Neural-network predictions for materials that may not exist (not simulated directly)

With ML-r²SCAN+rVV10, we obtain for Ge9H11Sr2NO13 (010) (space group P-1, no. 2) (from the bulk band edges) a conduction band minimum below the vacuum level of 2.29 eV.
With ML-r2SCAN, we obtain for NdLuSc2O6 (010) (space group Pmn2_1, no. 31) (from the bulk band edges) (remark: 4f levels left out) a conduction band minimum below the vacuum level of 0.86 eV.
Calculations on the (100) surface of Ba2Sn (space group Pnma) (from the bulk band edges) with ML-r2SCAN yield a conduction band minimum below the vacuum level of 1.68 eV.
Calculations on CeIrH6 (0001) (space group R-3m, no. 166) (from the bulk band edges) with ML-HSE06 yield a conduction band minimum below the vacuum level of 3.16 eV.
Calculations on Ag2Y2Te3Se (11-1) (space group C2, no. 5) (from the bulk band edges) with ML-HSE06 yield a conduction band minimum below the vacuum level of 3.91 eV.
With ML-r²SCAN+rVV10, we obtain for Y6OsBr10 (001) (space group P-1, no. 2) (from the bulk band edges) a conduction band minimum below the vacuum level of 3.79 eV.
Calculations on CaSc2S4 (001) (space group Pnma, no. 62) (from the bulk band edges) with ML-HSE06 yield a conduction band minimum below the vacuum level of 4.07 eV.
With ML-HSE06, we obtain for the (0001) surface of BaSbAsO6 (space group P312) (from the bulk band edges) a conduction band minimum below the vacuum level of 0.05 eV.
Calculations on Mg6In3Ag3Te8S4 (20-1) (space group P2_1, no. 4) (from the bulk band edges) with ML-r²SCAN+rVV10 yield a conduction band minimum below the vacuum level of 4.16 eV.
With ML-r2SCAN, we obtain for K2Ga2Se3S (110) (space group C2, no. 5) (from the bulk band edges) a conduction band minimum below the vacuum level of 2.18 eV.
With ML-r2SCAN, we obtain for the (111) surface of Sr2Li7ZnTeO9 (space group Fm-3m) (from the bulk band edges) a conduction band minimum below the vacuum level of 2.22 eV.
With ML-r2SCAN, we obtain for Si2O3Se (010) (space group Ima2, no. 46) (from the bulk band edges) a conduction band minimum below the vacuum level of 3.13 eV.
With ML-HSE06, we obtain for AgAlTeS (010) (space group Cc, no. 9) (from the bulk band edges) a conduction band minimum below the vacuum level of 3.63 eV.
Calculations on a (110) slab of AgCO(VO4) (space group C2/c, no. 15) (from the bulk band edges) with ML-HSE06 yield a conduction band minimum below the vacuum level of 5.39 eV.
Calculations on the (001) surface of Na2CuPa2O7 (space group C2/c) (from the bulk band edges) with ML-HSE06 yield a conduction band minimum below the vacuum level of 2.22 eV.
Calculations on the (101) surface of RbSnPS4 (space group Pnma) (from the bulk band edges) with ML-r²SCAN+rVV10 yield a conduction band minimum below the vacuum level of 3.03 eV.
Calculations on Na2Y3BeSiP15 (211) (space group I-42d, no. 122) (from the bulk band edges) with ML-HSE06 yield a conduction band minimum below the vacuum level of 3.18 eV.
Calculations on the (001) surface of In2SnS4 (space group Cccm) (from the bulk band edges) with ML-HSE06 yield a conduction band minimum below the vacuum level of 3.65 eV.
With ML-r2SCAN, we obtain for Ba3Al2P4 (110) (space group C2/c, no. 15) (from the bulk band edges) a conduction band minimum below the vacuum level of 1.69 eV.
Calculations on NiSiS3 (110) (space group C2/c, no. 15) (from the bulk band edges) with ML-HSE06 yield a conduction band minimum below the vacuum level of 4.64 eV.
With ML-r2SCAN, we obtain for CuBSeTe (010) (space group Cc, no. 9) (from the bulk band edges) a conduction band minimum below the vacuum level of 3.42 eV.
With ML-r2SCAN, we obtain for La7BiO12 (110) (space group I2_12_12_1, no. 24) (from the bulk band edges) a conduction band minimum below the vacuum level of 0.71 eV.
Calculations on the (0001) surface of DyTa7O19 (space group P-6c2) (from the bulk band edges) with ML-HSE06 (remark: 4f levels left out) yield a conduction band minimum below the vacuum level of 5.27 eV.
Calculations on NdTeO (001) (space group C2/m, no. 12) (from the bulk band edges) with ML-r2SCAN (remark: 4f levels left out) yield a conduction band minimum below the vacuum level of 4.41 eV.
Calculations on Gd5Er3O12 (111) (space group I2_12_12_1, no. 24) (from the bulk band edges) with ML-r2SCAN (remark: 4f levels left out) yield a conduction band minimum below the vacuum level of 1.58 eV.
Calculations on Ba8Sr4La7FeTe8O48 (100) (space group Pna2_1, no. 33) (from the bulk band edges) with ML-r²SCAN+U yield a conduction band minimum below the vacuum level of 2.55 eV.
Calculations on Ca2P2S6 (100) (space group P2_1/c, no. 14) (from the bulk band edges) with ML-r2SCAN yield a conduction band minimum below the vacuum level of 2.72 eV.
With ML-HSE06, we obtain for BaSn(PO4)2 (20-1) (space group C2/c, no. 15) (from the bulk band edges) a conduction band minimum below the vacuum level of 2.89 eV.
Calculations on Ba4As2O (110) (space group Cmce, no. 64) (from the bulk band edges) with ML-HSE06 yield a conduction band minimum below the vacuum level of 1.25 eV.
Calculations on MgCd3S4 (110) (space group P-43m, no. 215) (from the bulk band edges) with ML-r²SCAN+rVV10 yield a conduction band minimum below the vacuum level of 4.41 eV.
With ML-r²SCAN+rVV10, we obtain for Rb2AgSbS4 (001) (space group P2_1/c, no. 14) (from the bulk band edges) a conduction band minimum below the vacuum level of 2.79 eV.
With ML-HSE06, we obtain for Mg2FeAl3O8 (01-12) (space group R-3m, no. 166) (from the bulk band edges) a conduction band minimum below the vacuum level of 3.14 eV.